Estimated by a model fitted to DFT

rhombohedral yttrium oxide fluoride, Pd diffusing interstitially, 2+ charge state by estimated r²SCAN => migration barrier 1.48 eV
diamond-cubic carbon, vacancy-assisted diffusion of substitutional Ga on C sites, 1+ charge state by ML-r²SCAN => migration barrier 9.72 eV
zinc blende cadmium(II) telluride, vacancy-assisted diffusion of substitutional Ti on Cd sites, neutral charge state by estimated r²SCAN => migration barrier 1.33 eV
diamond-cubic elemental silicon, vacancy-assisted diffusion of substitutional Cr on Si sites, 2- charge state by estimated r²SCAN => migration barrier 1.61 eV
anatase titanium(IV) oxide, As diffusing interstitially, 1+ charge state by ML-predicted r²SCAN => migration barrier 1.09 eV
CaF2 [Fm-3m], Sn migration by the vacancy mechanism, fluorite-type, on Ca's site, paired with a vacancy of Ca, charge 0 by ML-r²SCAN => migration barrier 2.39 eV
orthorhombic yttrium(III) fluoride, Sc diffusing interstitially, 3+ charge state by estimated r²SCAN => migration barrier 1.89 eV
diamond-cubic germanium, vacancy-assisted diffusion of substitutional Se on Ge sites, 2- charge state by surrogate HSE06 => migration barrier 1.44 eV
monoclinic hafnium(IV) oxide, Te diffusing interstitially, neutral charge state by surrogate r²SCAN => migration barrier 1.94 eV
4H-carborundum, He diffusing interstitially, 2+ charge state by ML-estimated r²SCAN => migration barrier 2.08 eV
AlAs [F-43m], Sn migration by the interstitial mechanism, zinc-blende, charge 0 by surrogate r²SCAN => migration barrier 1.01 eV
La2O3 [P-3m1], Br migration by the interstitial mechanism, hexagonal, charge +3 by surrogate r²SCAN => migration barrier 1.45 eV
zinc blende ZnTe, vacancy-assisted diffusion of substitutional Fe on Zn sites, 1- charge state by estimated r²SCAN => migration barrier 1.35 eV
garnet Y3Al5O12, S diffusing interstitially, neutral charge state by surrogate r²SCAN => migration barrier 0.85 eV
bixbyite yttrium sesquioxide, Si diffusing interstitially, 2- charge state by ML-estimated HSE06 => migration barrier 1.63 eV
rutile germanium(IV) oxide, Mn diffusing interstitially, 2+ charge state by estimated r²SCAN => migration barrier 0.56 eV